Machine-learning estimates (not first-principles results):

crystal; symmetry; theory; spin polarisation at Fermi level [%]
Ti4CrSb3; P4/mmm; ML-r2SCAN; -4